Machine-learning estimates, not calculations

Task: estimate the surrogate HSE06 result for La on Hf's site next to interstitial Ni in monoclinic HfO2 (P21/c).
Answer: binding energy (positive if they attract) (La_Hf(-1) + Ni_i(-2) → La_Hf–Ni_i(-3)) 0.09 eV

Task: estimate the ML-predicted HSE06 result for interstitial Co and C at a site normally held by O on neighbouring sites in monoclinic Ga2O3.
Answer: defect-pair binding energy for C_O(-2) + Co_i(+1) → C_O–Co_i(-1) 1.51 eV

Q: What does estimated HSE06 give for Mg on Be's site next to Nb on Be's site in wurtzite BeO (P63mc)?
A: The Fermi-level-dependent binding energy at the conduction band's bottom is -0.24 eV.

Q: What does surrogate HSE06 give for B on Mg's site next to Sr on Mg's site in MgO (Fm-3m)?
A: The pair binding energy at total charge -2 is 0.72 eV.

Q: What does estimated HSE06 give for the La_Ga-H_i pair in InGaZnO4 (P2/m) (an ordered alloy)?
A: The energy lowering upon pairing, La_Ga(0) + H_i(+1) → La_Ga–H_i(+1) is 0.28 eV.

Task: estimate the ML-HSE06 result for Ca(i), q = +2 in zinc-blende CdTe.
Answer: migration barrier 0.93 eV

Task: estimate the ML-estimated HSE06 result for a nearest-neighbor pair of a Be_i interstitial and a Si_Ga substitution in CuAu-type InGaAs2 (an ordered alloy) (remark: shallow levels aren't counted).
Answer: ε(+3/+1) above the valence band maximum 0.28 eV

Task: estimate the estimated HSE06 result for Cl on the S sublattice paired with a single C atom replacing Mo at nearest-neighbour distance in 2H-MoS2 (P63/mmc) (remark: shallow levels aren't counted).
Answer: transition level for 0/-1 relative to the VBM 0.61 eV

Task: estimate the surrogate HSE06 result for an interstitial C atom next to an extra Cl atom between lattice sites in diamond cubic Si.
Answer: reaction energy gain for C_i(0) + Cl_i(+1) → C_i–Cl_i(+1) 1.6 eV

Q: What does ML-predicted HSE06 give for mobile interstitial Nb with charge +1 in zircon, ZrSiO4?
A: The long-range migration barrier is 0.63 eV.

Q: What does ML-estimated HSE06 give for La in place of one C atom paired with N at a C site in diamond?
A: The pair binding energy (La_C(+1) + N_C(+1) → La_C–N_C(+2)) is 1.99 eV.

Q: What does surrogate HSE06 give for the Ga_Si-Y_Si pair in alpha-quartz SiO2 (P3221)?
A: The fixed-charge binding energy for Ga_Si(0) + Y_Si(0) → Ga_Si–Y_Si(0) is 1.19 eV.

Task: estimate the estimated HSE06 result for a nearest-neighbor pair of a missing nitrogen atom and rhenium in place of one silicon atom in β-Si3N4 (remark: shallow levels aren't counted).
Answer: ε(+1/0) − E_V 1.9 eV

Q: What does ML-estimated HSE06 give for Ba on In's site next to Zr on In's site in bixbyite In2O3 (Ia-3)?
A: The binding energy of the neutral pair is 2.38 eV.

Task: estimate the ML-estimated HSE06 result for the Fe_Sn-Li_Sn pair in cassiterite (SnO2).
Answer: binding energy when E_F lies at mid-gap 1.13 eV

Q: What does ML-HSE06 give for a single Mn interstitial and one Te atom in place of a host P atom on neighbouring sites in zinc-blende GaP?
A: The charge-conserving binding energy for Te_P(+1) + Mn_i(-1) → Te_P–Mn_i(0) is 0.51 eV.